monoclinic Mo2CuCaBa2F14 (C2/c, monoclinic) / ML-hybrid DFT (HSE06) / estimated electronic band gap: 2.59 eV